Approximate values from a learned model for materials that may not exist.

## In3RhO6 (Ia-3), Fe on In's site
an ML model of the study of a defect (r²SCAN, against HSE06's band edges, with one trapped carrier's self-interaction removed) results
remark: further charges may be stable
defect formation enthalpy at mid-gap E_F under the growth conditions most favourable to the defect: 0.4 eV

## Cu2HgSnSeS3 (Cm), interstitial Mg
an ML model of the study of a defect (r²SCAN, against HSE06's band edges) results
remark: further charges may be stable
defect formation enthalpy at mid-gap E_F under the growth conditions most favourable to the defect: 1.8 eV

## Bi3 O6 Y1 (No. 148), substitutional Br impurity at the O site (BrO), in the growth that favours it most
ML-r²SCAN with HSE06 band edges results
remark: further charges may be stable
energy of defect formation with the Fermi level at the gap centre: 1.7 eV

## Cs5 In1 Te4 (No. 111), substitutional Se impurity at the Te site (SeTe), in the growth that favours it most
ML-r²SCAN+rVV10 with HSE06 band edges results
remark: further charges may be stable
energy of defect formation with the Fermi level at the gap centre: 0.1 eV

## As1 F1 Sr1 Zn1 (No. 129), substitutional Si impurity at the As site (SiAs), in the growth that favours it most
ML-r²SCAN with HSE06 band edges results
remark: further charges may be stable
energy of defect formation with the Fermi level at the gap centre: 1.1 eV

## Ba1 Be2 O7 Ti2 (No. 31), O vacancy defect (VO), in the growth that favours it most
ML-r²SCAN with HSE06 band edges results
remark: further charges may be stable
energy of defect formation with the Fermi level at the gap centre: -1.7 eV

## Nb2 O4 Sr1 (No. 57), substitutional Cl impurity at the O site (ClO), in the growth that favours it most
ML-r²SCAN with HSE06 band edges results
remark: further charges may be stable
energy of defect formation with the Fermi level at the gap centre: 2.5 eV

## Cu1 Na1 Se3 Zr1 (No. 63), native Se interstitial (Se_{i}), in the growth that favours it most
ML-r²SCAN with HSE06 band edges results
remark: further charges may be stable
energy of defect formation with the Fermi level at the gap centre: 1.8 eV

## Al2 Li1 N1 O2 (No. 26), Al on the Li site (AlLi), in the growth that favours it most
ML-r²SCAN with HSE06 band edges results
remark: further charges may be stable
energy of defect formation with the Fermi level at the gap centre: 0.9 eV

## Ge1 O3 Zn1 (No. 161), substitutional Al impurity at the Zn site (AlZn), in the growth that favours it most
ML-r²SCAN with HSE06 band edges results
remark: further charges may be stable
energy of defect formation with the Fermi level at the gap centre: -0.9 eV

## Pt1 S2 (No. 164), substitutional Br impurity at the S site (BrS), in the growth that favours it most
ML-r²SCAN+rVV10 with HSE06 band edges results
remark: further charges may be stable
energy of defect formation with the Fermi level at the gap centre: 1.8 eV

## F6 Sn1 Zr1 (No. 13), H at an interstitial site (H_{i}), in the growth that favours it most
ML-r²SCAN+rVV10 with HSE06 band edges results
remark: further charges may be stable
energy of defect formation with the Fermi level at the gap centre: 1.5 eV

## stannite-type Cu2CdGeTe4, substitutional Pd impurity at the Cu site (PdCu), in the growth that favours it most
ML-r²SCAN+rVV10 with HSE06 band edges results
remark: further charges may be stable
energy of defect formation with the Fermi level at the gap centre: 1.1 eV

## ordered Hf0.5Zr0.5O2 (No. 13), native Hf interstitial (Hf_{i}), in the growth that favours it most
ML-r²SCAN with HSE06 band edges results
remark: further charges may be stable
energy of defect formation with the Fermi level at the gap centre: 0.7 eV

## Cd1 Cu2 Se4 Si1 (No. 31), H at an interstitial site (H_{i})
an ML model of the study of a defect (r²SCAN, against HSE06's band edges) results
remark: further charges may be stable
defect formation enthalpy at mid-gap E_F under the growth conditions most favourable to the defect: 1.8 eV

## Ti3Sn7O20 (Cmmm), N on O's site, in the growth that favours it most
ML-r²SCAN with HSE06 band edges results
remark: further charges may be stable
energy of defect formation with the Fermi level at the gap centre: 2.8 eV

## Mg1 Se1 (No. 225), substitutional Al impurity at the Mg site (AlMg), in the growth that favours it most
ML-r²SCAN with HSE06 band edges results
remark: further charges may be stable
energy of defect formation with the Fermi level at the gap centre: 0.2 eV

## γ-MnP4, substitutional Ti impurity at the P site (TiP), in the growth that favours it most
ML-r²SCAN with HSE06 band edges results
remark: further charges may be stable
energy of defect formation with the Fermi level at the gap centre: 2.7 eV

## Ag1 In1 Te3 Zn1 (No. 8), substitutional F impurity at the Te site (FTe), in the growth that favours it most
ML-r²SCAN+rVV10 with HSE06 band edges results
remark: further charges may be stable
energy of defect formation with the Fermi level at the gap centre: 1.7 eV

## Cu1 La1 O1 Te1 (No. 129), Te vacancy defect (VTe), in the growth that favours it most
ML-r²SCAN with HSE06 band edges results
remark: further charges may be stable
energy of defect formation with the Fermi level at the gap centre: 2.1 eV

## N6 Sc1 Y5 (No. 12), substitutional Mn impurity at the Sc site (MnSc), in the growth that favours it most
ML-r²SCAN with HSE06 band edges results
remark: further charges may be stable
energy of defect formation with the Fermi level at the gap centre: 1.2 eV

## Bi1 Ga1 In2 S6 (No. 11), substitutional Pb impurity at the Bi site (PbBi), in the growth that favours it most
ML-r²SCAN+rVV10 with HSE06 band edges results
remark: further charges may be stable
energy of defect formation with the Fermi level at the gap centre: 0.2 eV

## Ge1 O6 Si2 (No. 15), Pd at an interstitial site (Pd_{i}), in the growth that favours it most
ML-r²SCAN with HSE06 band edges results
remark: further charges may be stable
energy of defect formation with the Fermi level at the gap centre: 2.4 eV

## Te (P3121), interstitial Te, in the growth that favours it most
ML-r²SCAN+rVV10 with HSE06 band edges results
remark: further charges may be stable
energy of defect formation with the Fermi level at the gap centre: 1.8 eV